Estimates for ideal, clean interfaces

Formula; Theory; Remark; Interfacial work of separation [J/m2]
hexagonal SrAgP(101̄0)/rhombohedral RbErS₂(101̄4); surrogate r2SCAN+rVV10; -; 0.68
cubic ScPd₃(100)/trigonal Nd₂O₂Se(011̄1); surrogate r2SCAN+rVV10; this method failed a lab check: work of separation; 1.53
hexagonal NbSi₂(0001)/rhombohedral Fe₂O₃(0001); surrogate r2SCAN+rVV10; this method failed a lab check: work of separation; 2.07
cubic FeNi₃(111)/hexagonal Ti(0001); surrogate r2SCAN+rVV10; -; 5.38
Fm-3m NbC(100) on Pbcn FeAl3Si2(100); surrogate r2SCAN+rVV10; -; 1.64
tetragonal Ba₂Nb₅O₉(001)/cubic YPt₃(111); surrogate r2SCAN+rVV10; -; 1.82
PbF₂(110)/Ir(001) interface; surrogate r2SCAN+rVV10; this method failed a lab check: a work of adhesion's change between two substrates; 0.83
P63/mmc Pr(0001) on P63/mmc MnTe(10-12); surrogate r2SCAN+rVV10; this method failed a lab check: work of separation; 1.51
P-62m Pd2Si(10-10) on P213 CoSi(111); surrogate r2SCAN+rVV10; -; 3.82
cubic ScAl₃(110)/rhombohedral AlF₃(112̄0); surrogate r2SCAN+rVV10; this method failed a lab check: work of separation; 0.84
tetragonal Mn₂Au(001)/L12 VRh₃(100); surrogate r2SCAN+rVV10; -; 4.22
orthorhombic CoGe₂(110)/cubic CdSe(110); surrogate r2SCAN+rVV10; this method failed a lab check: work of separation; 1.21